Br8Cs7K64Tl [#6] | ML-r2SCAN | predicted band gap: 0.00 eV